CeCuTe<sub>2</sub>(11-1) surface (P2<sub>1</sub>/c, #14) was studied in ML-r2SCAN, where its ionization potential equals 4.54 eV.